Output of a DFT surrogate for known or invented materials:

Formula, Space group, Theory, Enthalpy of formation [eV/atom]
Sn5As4, P-3m1, ML-optB86b-vdW, -0.1
Zr4PdZn, I422, ML-r2SCAN, -0.3